Surrogate-model predictions

I4/m Nb5Te4(100) on Fd-3m La2Zr2O7(110)
functional: ML-estimated r²SCAN+rVV10
remark: this method failed a lab check: work of separation
work of separation (WoS): 1 J m-2

hexagonal lanthanum(0001)/L12 VRh₃(100) interface
functional: ML-estimated r²SCAN+rVV10
work of separation (WoS): 3.76 J m-2

tetragonal NbPd₃(112)/orthorhombic yttrium orthoaluminate (001) interface
functional: ML-estimated r²SCAN+rVV10
remark: this method failed a lab check: work of separation
work of separation (WoS): 2.13 J m-2

Pm-3m Ti3AlN(111) on R-3 CaSnF6(01-12)
functional: ML-estimated r²SCAN+rVV10
remark: this method failed a lab check: work of separation
work of separation (WoS): 3.04 J m-2

spinel zinc chromite (100)/tetragonal zinc tin arsenide (100) interface
functional: ML-estimated r²SCAN+rVV10
work of separation (WoS): 1.69 J m-2

cubic Ba₃SnO(110)/fcc copper(111) interface
functional: ML-estimated r²SCAN+rVV10
work of separation (WoS): 1.18 J m-2

α-Ta(110)/tetragonal nickel fluoride (100) interface
functional: ML-estimated r²SCAN+rVV10
remark: this method failed a lab check: work of separation
work of separation (WoS): 1.25 J m-2

hexagonal Ta₅N₆(0001)/α-B₆O(0001) interface
functional: ML-estimated r²SCAN+rVV10
remark: this method failed a lab check: work of separation
work of separation (WoS): 3.05 J m-2

cubic indium phosphide (110)/rhombohedral thallium bismuth sulfide (101̄4) interface
functional: ML-estimated r²SCAN+rVV10
work of separation (WoS): 0.83 J m-2

Pnnm PtGe2(010) on Fm-3m Al(100)
functional: ML-estimated r²SCAN+rVV10
work of separation (WoS): 2.04 J m-2

α-Ta(100)/cubic scandium oxide (100) interface
functional: ML-estimated r²SCAN+rVV10
remark: this method failed a lab check: work of separation
work of separation (WoS): 1.54 J m-2

cubic ZrIr₃(111)/trigonal platinum disulfide (0001) interface
functional: ML-estimated r²SCAN+rVV10
remark: this method failed a lab check: work of separation
work of separation (WoS): 2.04 J m-2